AlTa3(PO4)6 (R3, No. 146) by ML-r²SCAN -> m_h 12 m₀
Rb5Pb3Ga3 (Pnma) by ML-r2SCAN+rVV10 -> m_h 1.5 m₀
KNaNiP2 (Cmcm, No. 63) by ML-r²SCAN -> m_h 0.9 m₀
MgGaSiAs3 (P2221, No. 17) by ML-r2SCAN+rVV10 -> m_h 0.5 m₀
EuCrGeI5 (C2/c, No. 15) by ML-r2SCAN+U -> m_h 5 m₀
β-LaS2 by ML-r²SCAN -> m_h 0.7 m₀
ordered Na0.5Li0.5O (Pmmn, No. 59) by ML-r2SCAN+U -> m_h 2.6 m₀
K2CaNb2O7 (I4/mmm) by ML-r²SCAN -> m_h 3 m₀
RbNaZnP2O7 (P1, No. 1) by ML-r²SCAN -> m_h 9 m₀
CaAc2PtO6 (P21/c, No. 14) by ML-r²SCAN -> m_h 2.8 m₀
C24H32CaN8O4Se2 (P-1, No. 2) by ML-r2SCAN+rVV10 -> m_h 12 m₀
NaAl2O2(PO4) (C2/c) by ML-r²SCAN -> m_h 7 m₀
Ba5GeAs2 (Pnma) by ML-r2SCAN+rVV10 -> m_h 1.3 m₀
Y2GeAt2 (R-3m, No. 166) by ML-r2SCAN+rVV10 -> m_h 0.7 m₀
InAlSe2 (C2/c) by ML-r2SCAN+rVV10 -> m_h 0.4 m₀
Mg7Al14Si7Se4S38 (Cc) by ML-r2SCAN+rVV10 -> m_h 6 m₀